Approximate values from a learned model for known or invented materials (not simulated directly):

La3Zn9Cu2 (Immm)
functional: ML-r2SCAN meta-GGA
product of resistivity and electron mean free path along the most favourable axis: 14.9 ×10⁻¹⁶ Ω m²